These calculated values have been blurred a little, so none is exact.

Evaluating the migration barrier (within the (0 0 1) plane) for Te migration by the vacancy mechanism in SiC (P63mc, 4H, on Si's site, paired with a vacancy of Si, charge -2) with approximate HSE gives about 4.4 eV.
Applied to Cu_i diffusion in silicon (Si) (Fd-3m, diamond-cubic, neutral charge state, unpaired electrons: 1) (remark: At the lowest form or the saddle a carrier is only weakly bound, and spreads over much of the supercell), approximate HSE gives the migration barrier (in all three dimensions) as 0.1 eV.
Within approximate r²SCAN, the migration barrier (along [1 0 1]) for Fe_i diffusion in zirconia (ZrO2) (P2_1/c, monoclinic, 3+ charge state, unpaired electrons: 3) (remark: If the spin changes on the way, to 5 unpaired electrons, the barrier in r2SCAN could be as low as 2.87 eV; If the spin changes on the way, to 5 unpaired electrons, the barrier in HSE06 could be as low as 2.59 eV) comes to 3.12 eV.
Note that the approximate HSE migration barrier (along [1 0 0]) for migration of the N_O–V_O pair in hafnium silicate (HfSiO4) (I4_1/amd, zircon-type, 1+ charge state) (remark: In r2SCAN a form with the empty site further from the guest, or the host further rearranged, lies up to 0.4 eV below the lowest compact form) is 2.15 eV.
With the approximate HSE functional, the migration barrier (within the (0 0 1) plane) for Pd migration by the interstitial mechanism in SnO (P4/nmm, tetragonal, charge 0) works out to 0.5 eV.
